Rough figures, taken from calculations and perturbed at random

- HfO2 (Pca21), Si on Hf's site next to Ta on Hf's site: approximate HSE06 neutral-state association energy 0.21 eV
- 4H-SiC (No. 186), complex formed by Si-site vanadium and Si-site Sc: approximate HSE06 association energy (energy cost of separating the pair) for Sc_Si′ + vanadium_Si• -> (Sc_Si–vanadium_Si)× 0.8 eV
- BN (F-43m), C atom occupying a B site paired with a C atom occupying a N site: approximate HSE06 binding energy associated with C_B(+1) + C_N(0) → C_B–C_N(+1) 1.23 eV
- corundum (Al2O3), Zr_Al-H_i complex: approximate HSE06 binding energy (positive if they attract) (Zr_Al(+1) + H_i(+1) → Zr_Al–H_i(+2)) -0.36 eV